compound	method	remark	conduction-band offset (PbZr0.5Hf0.5O3 minus Sr0.5Pb0.5ZrO3) [eV]
Sr0.5Pb0.5ZrO3/PbZr0.5Hf0.5O3 heterojunction, coherently strained to (001)-oriented GdScO3	an ML model of a dielectric-dependent hybrid + spin-orbit coupling	this method failed a lab check	-1.15